Surrogate-model predictions

When an indium monoselenide (0001) (P-6m2)/SrGa2Te4(010) junction is calculated with ML-predicted r2SCAN+rVV10, the work of separation is 0.27 J/m². We ran ML-predicted r2SCAN+rVV10 on a Ti5Te4(100)/ZrPtGe(100) junction and found that its work of separation is 1.8 J/m². We ran ML-predicted r2SCAN+rVV10 on a tantalum arsenide (001)/zirconium disilicide (010) junction and found that its work of separation is 4.01 J/m². When a titanium aluminide (001)/niobium phosphide (103) junction is calculated with ML-predicted r2SCAN+rVV10, the work of separation is 4.69 J/m². When a ScAlN2(110) [wurtzite (10-10)]/aluminum arsenide (110) junction is calculated with ML-predicted r2SCAN+rVV10, the work of separation is 1.24 J/m². When a δ-NbN(100)/cuprous oxide (110) junction is calculated with ML-predicted r2SCAN+rVV10 (remark: this method failed a lab check: work of separation), the work of separation is 1.58 J/m². We ran ML-predicted r2SCAN+rVV10 on the cadmium(0001)–WSi-ended pentatungsten trisilicide (110) interface (remark: this method has passed no lab check, and failed one on pairs that react) and found that its work of separation is 2.34 J/m². We ran ML-predicted r2SCAN+rVV10 on P-3m1 MgCl2(0001) on Fdd2 PtF4(010) and found that its work of separation is 0.16 J/m². When a lithium(100)/magnesium aluminate (100) junction is calculated with ML-predicted r2SCAN+rVV10 (remark: this method failed a lab check: work of separation), the work of separation is 1.94 J/m². When a SrPd5(10-10)/indium(110) junction is calculated with ML-predicted r2SCAN+rVV10, the work of separation is 3.44 J/m². When a niobium(110)/Pt6Si5(001) junction is calculated with ML-predicted r2SCAN+rVV10, the work of separation is 4.3 J/m². We ran ML-predicted r2SCAN+rVV10 on a thorium mononitride (100)/aluminum arsenide (100) junction (remark: this method failed a lab check: work of separation) and found that its work of separation is 1.86 J/m². When a NbRh3(100)/zirconium monotelluride (11-20) junction is calculated with ML-predicted r2SCAN+rVV10, the work of separation is 3.06 J/m². When an YRh2(111)/manganese phosphorus trisulfide (001) junction is calculated with ML-predicted r2SCAN+rVV10 (remark: this method failed a lab check: work of separation), the work of separation is 1.93 J/m². We ran ML-predicted r2SCAN+rVV10 on the nickel(001)–Ti-ended Ti2GaC(0001) interface (remark: this method has passed no lab check, and failed one on pairs that react) and found that its work of separation is 5.42 J/m². We ran ML-predicted r2SCAN+rVV10 on a Pd2Ge(10-10)/BaMg2Sb2(0001) junction (remark: this method failed a lab check: work of separation) and found that its work of separation is 1.57 J/m².